We used a machine-learned model to estimate what the named method would give for every value below; these are not calculations or measurements. Some random noise has been added.

Using ML-predicted r2SCAN, we find that the separation energy per unit area (after relaxation, impurity kept on the side that minimizes the energy) for Au(001) deposited over S at 0.44 monolayer coverage on CuAl2-type Ta2B(101) (remark: not checked against measurements) is 0.7 J/m2.
Estimated work of separation (relaxed separated slabs minus the joined interface, per unit area, with the impurity on its preferred side) for the CuAu(101)/ZnF2(110) (rutile structure) interface after the addition of a sheet density of 8.1e14 B atoms per cm² (remark: this method failed a lab check: a work of adhesion's change between two substrates) (ML-predicted r2SCAN+rVV10): 0.7 J/m2.
Checked the ML-predicted r2SCAN interfacial work of separation (both surfaces relaxed, impurity retained by the one that binds it more strongly) for a film of Ag(001) on rutile-type MgF2(100) with Al at 2/3 monolayer coverage at the interface (remark: not checked against measurements) and got 0.26 J/m2.
Evaluating the relaxed separation energy per unit area for the Cu(001)/C-ended tungsten carbide-type WC(0001) stack with Mg impurities at 7.8e14 cm⁻² between the layers (remark: not checked against measurements) with ML-predicted r2SCAN gives about 1.9 J/m².
ML-predicted r2SCAN | the Ag(111)/TaN(10-11) (ε-TaN structure) junction incorporating Ti impurities at 1.1e15 cm⁻² (remark: not checked against measurements) | work of separation after relaxation | 2.60 J/m2
If you need the relaxed work of separation (cost per unit area of detaching the film, with the impurity on the more favourable face) for the AgMg(110)/CuAl2-type W2B(101) stack with 13.2 atoms of C per square nanometre between the layers (remark: not checked against measurements), ML-predicted r2SCAN gives 1.49 J/m2.
